Surrogate-model predictions

wurtzite ZnO (space group P63mc), Mg on Zn's site next to interstitial Cl / estimated HSE / binding energy E_b (> 0 is attractive) for neutral pair from neutral constituents 0.13 eV
ZnTe (space group F-43m), Lu migration by the vacancy mechanism, zinc-blende, on Zn's site, paired with a vacancy of Zn, charge -1 / estimated r²SCAN / migration barrier 1.54 eV
corundum Al2O3, migration of the W_Al–V_Al pair, neutral charge state / estimated HSE / migration barrier 3.01 eV
Si, interstitial Pd diffusion, 2+ charge state / ML-estimated r²SCAN / migration barrier 0.63 eV
monoclinic ZrO2 (space group P21/c), K on Zr's site next to a vacancy of O / ML-estimated HSE / binding energy E_b (> 0 is attractive) for K_Zr[3−] + V_O[0] ⇌ (K_Zr–V_O)[3−] 0.6 eV
Ge (space group Fd-3m), Fe migration by the interstitial mechanism, diamond-cubic, charge +2 / surrogate HSE / migration barrier 0.49 eV
AlN (aluminum nitride), interstitial Pt diffusion, 2+ charge state / ML-estimated HSE / migration barrier 1.74 eV
BN (space group F-43m), Si-on-N substitution adjacent to an interstitial C atom / ML-HSE (remark: shallow levels aren't counted) / transition level (−/3−) above E_v 5.34 eV